Machine-learning estimates, not calculations

{"formula": "HfO2", "sg": "Pca21", "case": "complex of interstitial Cu and an extra, interstitial H atom", "xc": "ML-HSE06", "remark": "shallow levels aren't counted", "energy of the 0/-2 transition above the valence band top [eV]": 5.07}
{"formula": "4H-SiC", "sg": "P63mc", "case": "interstitial C next to interstitial Cu", "xc": "estimated HSE06", "remark": "shallow levels aren't counted", "location of ε(+3/+2) above the valence band edge [eV]": 0.28}
{"formula": "HfZrO4", "sg": "Pc", "case": "N at an O site next to a Fe atom at an interstitial site, an ordered alloy", "xc": "ML-predicted HSE06", "remark": "shallow levels aren't counted", "+1/0 ionization level above the VBM [eV]": 3.14}
{"formula": "wurtzite AlN", "case": "B_Al-Fe_i complex", "xc": "estimated HSE06", "remark": "shallow levels aren't counted", "ε(0/-1) above the valence band maximum [eV]": 5.48}
{"formula": "wurtzite GaN", "case": "interstitial Cl with a vacant N site as its nearest neighbour", "xc": "surrogate HSE06", "remark": "shallow levels aren't counted", "position of the +2/+1 level above the VBM [eV]": 1.65}
{"formula": "α-quartz SiO2", "sg": "P3221", "case": "Sn on the Si site next to a V_Si vacancy", "xc": "ML-predicted HSE06", "remark": "shallow levels aren't counted", "energy of the -1/-2 transition above the valence band top [eV]": 4.95}
{"formula": "monoclinic Ga2O3", "case": "arsenic atom occupying an oxygen site paired with molybdenum on the gallium site", "xc": "ML-estimated HSE06", "remark": "shallow levels aren't counted", "transition level for +4/+3 relative to the VBM [eV]": 1.18}
{"formula": "diamond cubic Si", "sg": "Fd-3m", "case": "Te replacing a Si atom beside Sr in place of one Si atom", "xc": "estimated HSE06", "remark": "shallow levels aren't counted", "+1/0 level relative to the VBM [eV]": 0.43}
{"formula": "corundum (Al2O3)", "case": "iron replacing an aluminum atom paired with iodine in place of one oxygen atom", "xc": "surrogate HSE06", "remark": "shallow levels aren't counted", "(+1/0) level measured from the valence band maximum [eV]": 3.7}
{"formula": "monoclinic ZrO2", "case": "W on the Zr site beside La substituting for Zr", "xc": "ML-predicted HSE06", "remark": "shallow levels aren't counted", "position of the 0/-1 level above the VBM [eV]": 3.74}
{"formula": "HfSiO4", "sg": "I41/amd", "case": "F on O's site next to Zr on Si's site", "xc": "ML-HSE06", "remark": "shallow levels aren't counted", "transition level for +1/-1 relative to the VBM [eV]": 5.34}
{"formula": "β-Si3N4", "case": "O-on-N substitution and As at a site normally held by N side by side", "xc": "ML-predicted HSE06", "remark": "shallow levels aren't counted", "+1/-1 level, VBM-referenced [eV]": 3.7}
{"formula": "SiGe, ordered as zinc blende (the real alloy is random)", "case": "1NN complex of a single Pd atom replacing Ge with an interstitial H atom", "xc": "estimated HSE06", "remark": "shallow levels aren't counted", "ε(-1/-2) above the valence band maximum [eV]": 1.08}